- Mn2Zn3PdRu (space group Cmcm): ML-r²SCAN (remark: without LO-TO splitting) highest optical phonon frequency at Γ 260 1/cm
- hexagonal YBiV$_2$O$_8$ (space group P6$_3$/mmc, No. 194): ML-r²SCAN (remark: without LO-TO splitting) highest optical phonon frequency at Γ 952 1/cm
- monoclinic SrNd$_2$GeO$_6$ (space group P2$_1$/c, No. 14): ML-HSE06 (remark: without LO-TO splitting) highest optical phonon frequency at Γ 676 1/cm
- YCu2TmO4 (space group P-1, #2): ML-r²SCAN (remark: without LO-TO splitting) highest optical phonon frequency at Γ 699 1/cm
- monoclinic HgBa$_2$O$_2$Cl$_2$ (space group C2/m, No. 12): ML-PBE0 (remark: without LO-TO splitting) highest optical phonon frequency at Γ 637 1/cm
- triclinic W$_4$Fe$_6$Ba$_4$O$_{25}$ (space group P$\bar{1}$, No. 2): ML-r²SCAN (remark: without LO-TO splitting) highest optical phonon frequency at Γ 894 1/cm
- monoclinic MnRbGe$_2$O$_6$ (space group C2/c, No. 15): ML-r2SCAN+U (remark: without LO-TO splitting) highest optical phonon frequency at Γ 869 1/cm
- rhombohedral NbMgO$_3$ (space group R$\bar{3}$, No. 148): ML-r²SCAN (remark: without LO-TO splitting) highest optical phonon frequency at Γ 701 1/cm
- rhombohedral Hf$_3$Li$_4$S$_8$ (space group R$\bar{3}$m, No. 166): ML-r²SCAN (remark: without LO-TO splitting) highest optical phonon frequency at Γ 387 1/cm
- Ag5MgNbO6 (space group P-31c): ML-r²SCAN (remark: without LO-TO splitting) highest optical phonon frequency at Γ 706 1/cm
- orthorhombic Mg$_2$Au (space group Fmm2, No. 42): ML-r2SCAN+U+rVV10 (remark: without LO-TO splitting) highest optical phonon frequency at Γ 289 1/cm
- monoclinic Nb$_8$Ba$_5$K$_2$O$_{26}$ (space group C2/m, No. 12): ML-r²SCAN (remark: without LO-TO splitting) highest optical phonon frequency at Γ 904 1/cm